compound; space group; theory; elastic constant (C12) [GPa]
monoclinic niobium manganese iron silicide Nb2MnFeSi2; P21/m; ML-r2SCAN; 129
hexagonal Ca10NiMn3 intermetallic; P63/mmc; ML-r2SCAN; 17
trigonal BaAgAu2Ga2 intermetallic; P-3m1; ML-r2SCAN; 68
tetragonal NbZn2Pt2Au2 intermetallic; P4/nmm; ML-r2SCAN; 127
tetragonal Ni6AsTe2; I4mm; ML-r2SCAN; 83
YSc2AlO; P4/mmm; ML-r2SCAN; 58
trigonal sodium zirconium phosphate; P321; ML-r2SCAN; 58
Y3Cu8Al3; Immm; ML-r2SCAN; 79
rhombohedral ScInS2O; R32; ML-r2SCAN; 68
tetragonal barium osmium gallium silicide BaOs4Ga2Si4; I-42m; ML-r2SCAN; 106
Ba6Bi3H14C19; I4/mmm; ML-r2SCAN; 30
tetragonal V4AgZn intermetallic; I422; ML-r2SCAN; 93
monoclinic yttrium scandium carbide Y5ScC6; C2/m; ML-r2SCAN; 59
cubic calcium lanthanum phosphide Ca3LaP3; P213; ML-r2SCAN+rVV10; 27
triclinic potassium calcium protactinium sulfide K3Ca2PaS6; P-1; ML-r2SCAN; 21
tetragonal barium platinum tin antimonide BaPtSn2Sb; I4mm; ML-r2SCAN; 46
monoclinic SrCa6Fe intermetallic; C2/c; ML-r2SCAN; 11
trigonal hafnium niobium indium carbide HfNb3In2C2; P3m1; ML-r2SCAN; 83
monoclinic HfMn12 intermetallic; C2; ML-r2SCAN; 19
Ca4AgGa; P4/mmm; ML-r2SCAN; 15
tetragonal YRu9Al2 intermetallic; P4/mmm; ML-r2SCAN; 186
tetragonal Ca2Ag3CuGa4 intermetallic; P-4m2; ML-r2SCAN; 42
orthorhombic Y2Zn4CoCu3Ag2; Imm2; ML-r2SCAN; 76
orthorhombic Li18GaSi3Br6N9; Pna21; ML-r2SCAN; 31
Sr8Zn4Ag12P9; P4/nmm; ML-r2SCAN; 44
CoTi2Ge2; P4/mbm; ML-r2SCAN; 95
monoclinic C12H8Cl2; P21/c; ML-r2SCAN+rVV10; 8
Ca10AlZn6In; Cm; ML-r2SCAN; 21
orthorhombic ThPd2 intermetallic; Fmm2; ML-r2SCAN; 110
TiNiGe6; I4/mmm; ML-r2SCAN; 70
BaSr2MgTe4; P-1; ML-r2SCAN+rVV10; 20
Mg4ScZn5; P4/mmm; ML-r2SCAN; 51